Rough figures, taken from calculations and perturbed at random

Crystal  Space group  System  Method  Remark  Result
o-hafnium dioxide  Pca21  interstitial O  approximate DFT-HSE06  the host may rearrange around O_i(+2)  E(2+/0) - E_VBM 0.63 eV
m-zirconium oxide  -  Si-for-Zr substitution complexed with interstitial O  approximate DFT-HSE06  the host may rearrange around Si_Zr–O_i(+2)  E(2+/+) - E_VBM 1.4 eV